Learned estimates of DFT results for known or invented materials.

compound	symmetry	theory	formation enthalpy [eV/atom]
Y2In3N5	R-3m	ML-r2SCAN	-0.72